Approximate values from a learned model for possibly hypothetical materials

- tetragonal CoPt(001) with a cubic ScPd3(100) overlayer: ML-r2SCAN+rVV10 (remark: this method failed a lab check) work of separation W_sep 4.42 J m-2
- orthorhombic Rb2PtS2(001) with an orthorhombic Ir2Si(001) overlayer: ML-r2SCAN+rVV10 (remark: this method failed a lab check) work of separation W_sep 0.60 J m-2
- hexagonal Nb2GaC(0001) with a cubic TbHg(111) overlayer: ML-r2SCAN+rVV10 (remark: this method failed a lab check) work of separation W_sep 3.03 J m-2
- trigonal CaMg2Bi2(0001) with a cubic Co2MnSi(111) overlayer: ML-r2SCAN+rVV10 (remark: this method failed a lab check) work of separation W_sep 2.29 J m-2
- P63/mmc MoS2(0001) on Fm-3m CaS(100): ML-r2SCAN+rVV10 (remark: this method failed a lab check) work of separation W_sep 0.36 J m-2
- I4/mcm Pt3Ge(112) on Im-3m Cr(110): ML-r2SCAN+rVV10 (remark: this method failed a lab check) work of separation W_sep 4.41 J m-2
- orthorhombic FeSe2(001) with a cubic Cu3NbS4(110) overlayer: ML-r2SCAN+rVV10 (remark: this method failed a lab check) work of separation W_sep 0.90 J m-2
- orthorhombic BaSiO3(001) with a tetragonal Ba2ZrO4(001) overlayer: ML-r2SCAN+rVV10 (remark: this method failed a lab check) work of separation W_sep 0.79 J m-2